Surrogate-model predictions

formula	symmetry	system	method	remark	result
diamond-cubic Ge	Fd-3m	nearest-neighbour pair of one Al atom in place of a host Ge atom and an interstitial C atom	estimated HSE06	-	E_B (neutral) 1.07 eV
α-Al2O3	-	complex of substitutional Ti on the Al sublattice and an extra, interstitial Cu atom	ML-estimated HSE06	-	binding energy at E_F = the valence band's top -1.2 eV
zinc-blende InP	-	Hf_i carrying total charge 0	ML-HSE06	-	hopping barrier for long-range diffusion 1.39 eV
alpha-quartz GeO2	-	complex of a carbon atom occupying an oxygen site and lanthanum replacing a germanium atom	ML-estimated HSE06	-	neutral complex dissociation energy 2.36 eV
zinc-blende SiGe	-	nearest-neighbor pair of a Si vacancy and Ag replacing a Si atom, an ordered alloy	ML-predicted HSE06	-	binding energy (Fermi level at mid-gap) 0.91 eV
3C-SiC	-	extra Fe atom between lattice sites next to substitutional Au on the Si site	ML-estimated HSE06	-	binding energy (positive if they attract) (Au_Si(-2) + Fe_i(+1) → Au_Si–Fe_i(-1)) 2.17 eV
wurtzite GaN	P63mc	1NN complex of I substituting for N with the In_Ga substitutional defect	ML-estimated HSE06	-	binding energy (positive if they attract) (between neutral defects) 0.14 eV
quartz (SiO2)	P3221	Zn on the Si sublattice and one Ca atom in place of a host Si atom side by side	ML-HSE06	shallow levels aren't counted	+2/+1 level below the conduction band minimum 7.69 eV
zinc-blende ZnSe	-	interstitial lithium beside a phosphorus atom occupying a zinc site	ML-predicted HSE06	-	binding energy for E_F pinned at the conduction band's bottom 0.85 eV
AlN	P63mc	Si migration by the interstitial mechanism, wurtzite, charge +2	ML-predicted HSE06	-	migration barrier 1.3 eV
monoclinic HfO2	P21/c	interstitial Mn paired with a N_i interstitial	ML-HSE06	-	complex binding energy for total charge +4 -0.08 eV
Hf0.5Zr0.5O2 in hafnia's polar orthorhombic form, with Hf and Zr in alternate (001) planes	-	Ba replacing a Hf atom paired with Fe replacing a Hf atom	ML-predicted HSE06	-	binding energy (positive if they attract) (Fermi level at mid-gap) 0.06 eV
sinoite (Si2N2O)	-	complex of C on the O sublattice and Mg occupying one Si site at nearest-neighbour separation	ML-HSE06	shallow levels aren't counted	transition level for -3/-4 relative to the VBM 5.12 eV
β-Ga2O3	C2/m	complex of a single Sc atom replacing Ga and one Si atom in place of a host Ga atom at nearest-neighbour separation	surrogate HSE06	-	binding energy when E_F lies at mid-gap 0.07 eV
rutile TiO2	-	complex of carbon substituting for oxygen and interstitial nitrogen	ML-predicted HSE06	-	pair binding energy at total charge +7 0.46 eV
cubic BAs	-	interstitial B atom in the first coordination shell of Ge substituting for B	ML-HSE06	shallow levels aren't counted	thermodynamic charge transition level (+2/+1) from the valence band 0.53 eV
crystalline InGaZnO4, with Ga and Zn ordered in rows	-	one Ba atom in place of a host Zn atom in the first coordination shell of Ti substituting for In	surrogate HSE06	shallow levels aren't counted	(+2/+1) level measured from the valence band maximum 0.28 eV
hafnon, HfSiO4	-	Na_Hf-K_i complex	estimated HSE06	-	energy lowering upon pairing, Na_Hf(-1) + K_i(+1) → Na_Hf–K_i(0) 1.42 eV
diamond	-	O_C substitutional defect paired with interstitial Li at nearest-neighbour distance	ML-HSE06	-	binding energy evaluated at mid-gap 2.61 eV
SrTiO3	I4/mcm	diffusing F interstitials [-1], tetragonal	ML-r2SCAN	-	activation energy for migration 1.08 eV
AlAs	F-43m	0 state of interstitial He, zinc-blende	estimated r2SCAN	-	diffusion barrier 0.82 eV
monoclinic ZrO2	-	nearest-neighbour pair of a single W atom replacing Zr and Te substituting for O	ML-predicted HSE06	shallow levels aren't counted	ε(-1/-2) measured down from the conduction band edge 0.27 eV
wurtzite ZnO	-	nearest-neighbor pair of a Zn interstitial and an I atom occupying an O site	surrogate HSE06	-	E_B (neutral) -0.53 eV
BN	F-43m	diffusing Au interstitials in the -1 charge state, zinc-blende	ML-predicted r2SCAN	-	migration barrier 2.39 eV
β-Si3N4	-	nearest-neighbour configuration of C at a site normally held by Si and the B-on-Si substitution	estimated HSE06	-	binding energy associated with B_Si(-1) + C_Si(-2) → B_Si–C_Si(-3) -0.6 eV
silicon	-	Pd on Si's site next to interstitial Si	ML-estimated HSE06	shallow levels aren't counted	+1/0 thermodynamic level (from VBM) 0.49 eV
TiC	Fm-3m	Ca on the C site paired with a C vacancy, rock-salt	ML-predicted r2SCAN	-	migration barrier 4.8 eV
bixbyite Y2O3	-	nitrogen interstitial beside antimony at an yttrium site	surrogate HSE06	-	association energy for Sb_Y(+2) + N_i(-1) → Sb_Y–N_i(+1) 1.45 eV